Estimates, from a fitted model

Columns: ML-estimated thermal conductivity κ [W/mK]; ML-estimated enthalpy of formation [eV per atom]; ML-estimated average volume per atom [Å³/atom]; ML-estimated bulk modulus [GPa]; ML-estimated characteristic Debye temperature [K]
Ta$_{0.6}$Mo$_{0.4}$O$_{2}$ | 3.6 -2.65 11.51 209 476
LaTlS2 | 1.2 -1.71 28.5 39.9 195
GdGeAg$_{0.96}$Au$_{0.04}$ | 1.6 -0.66 21.0 89 285
Ni$_{5}$Ca$_{2}$Si$_{8}$O$_{22}$H$_{2}$ | 3.3 -2.56 10.74 113 606
Zn$_{2}$Ce$_{3}$As$_{6}$ | 1.6 -1.05 22.8 76 269
Al$_{4}$Cu$_{2}$P$_{2}$Ru | 14 -0.48 14.86 122 390
GeCoTe$_{3}$ | 1.6 -0.19 26.0 35.8 192
BaSr$_{0.28}$Fe$_{1.72}$As$_{2}$ (I4/mmm) | 2.1 -0.73 22.4 60 267
La$_{2.54}$Ca$_{0.46}$OsO$_{7}$ | 1.9 -2.93 13.67 133 377
PrNaO$_{2}$ | 3.1 -2.94 15.32 85 390
Mg$_{0.92}$Zr$_{0.08}$H$_{2}$ | 5.9 -0.26 9.74 51 644
Ge$_{0.05}$Si$_{0.95}$C | 150 -0.34 10.48 216 1074
Ti$_{0.95}$Ba$_{0.05}$O$_{2}$ | 3.8 -3.29 11.18 169 631
SnSe0.9Te0.1 | 0.9 -0.42 27.6 36.6 198
Ni0.04Co0.96Ti2O5 | 3.0 -2.80 11.30 171 581
Ba9Hf6Sb2Se24 | 0.55 -1.71 28.5 50 209
NaDyP4O12 (P21/c) | 2.0 -2.77 12.88 57 442
Eu2Ni3Sc3Ge3Si12 | 12 -0.58 16.71 103 444
Sn$_{2}$Ti$_{6}$Sc$_{3}$Na$_{3}$O$_{22}$ | 1.9 -3.04 11.39 145 570
AgNa$_{3}$Se$_{2}$ | 1.4 -0.99 25.7 26.1 211
Nb$_{3}$Ca$_{12}$Zr$_{2}$Ga$_{3}$O$_{28}$ | 1.6 -3.19 12.88 122 508
HfZnN$_{2}$ | 6.9 -1.20 12.16 187 412
Zn$_{0.9}$Hg$_{0.1}$In$_{2}$Te$_{4}$ | 1.5 -0.45 32.9 30.7 176
InAl$_{7}$O$_{12}$ | 7.1 -3.24 9.64 203 765